Approximate values from a learned model for materials that may not exist:

Calculations on Cmcm SrSn(001) on P42/mnm SnO2(110) with ML-r2SCAN+rVV10 with HSE06 band edges (remark: this method failed a lab check) yield a Schottky barrier to the conduction band of -0.51 eV.